These calculated values have been blurred a little, so none is exact

4H-SiC (P63mc), Be_Si substitution paired with P at a Si site by approximate HSE06 -> binding energy evaluated at mid-gap 1.01 eV
silicon, complex of substitutional antimony on the silicon sublattice and interstitial carbon by approximate HSE06 -> fixed-charge binding energy for Sb_Si(+1) + C_i(+1) → Sb_Si–C_i(+2) -0.57 eV